BaSrB4C16N16 (space group Cmmm); ML-r2SCAN; ΔE_f 0.01 eV atom⁻¹
Cu2SnO4 (space group P42/nnm); ML-r2SCAN+U; ΔE_f -1.14 eV atom⁻¹
La9Ta9Fe4CoMo2Rh2 (space group Pnma); ML-r2SCAN; ΔE_f -0.04 eV atom⁻¹
intermetallic Zr3Fe7SnAl (space group Cc); ML-r2SCAN; ΔE_f -0.24 eV atom⁻¹